Calculated results with some random noise added

silicon, Au_Si substitution by approximate HSE06 (remark: at or just beyond a band edge in HSE06) -> transition level above valence band (-1/-2) 1.46 eV
hexagonal La2O3 in P-3m1, single O interstitial in the first coordination shell of a single Zr atom replacing La by approximate HSE06 -> energy of the +2/+1 transition above the valence band top 0.09 eV